A fitted model's guesses for real and hypothetical materials (not calculations):

1. KTaIr6 (space group P4/mmm), (113) surface: ML-r2SCAN meta-GGA work function 3.62 eV
2. tetragonal Ba5Sc3PdS11 (space group #139): ML-r2SCAN+rVV10 shear modulus 27.9 GPa